Q: What does ML-r2SCAN+U give for the (001) surface plane of Ta4HfGeO14 (P21/m)?
A: The ionization energy is 7.8 eV.

Q: What does ML-HSE06 give for the (10-10) surface plane of LiTaB2O6 (R-3) (from the bulk band edges)?
A: The ionization energy is 9.5 eV.

Q: What does ML-r2SCAN give for the 6H-SiC(0001)–CaPb3 interface?
A: The interface energy is 1.5 J/m².

Q: What does ML-HSE06 give for SiGa4O8 (C2/m)?
A: The estimated band gap is 4.5 eV.